Estimated by a model fitted to DFT

formula; method; remark; W_sep [J/m^2]
PdTe₂(0001) on Rb₂TeCl₆(111); ML-r2SCAN+rVV10; this method failed a lab check: work of separation; 0.23
CoPt(001) on LuRh₂(111); ML-r2SCAN+rVV10; -; 4.1
CoGa(110) on NbRuSb(100); ML-r2SCAN+rVV10; this method failed a lab check: work of separation; 2.21
P63/mcm Sc5Ge3(10-11) on R-3m KYS2(10-14); ML-r2SCAN+rVV10; this method failed a lab check: work of separation; 1.11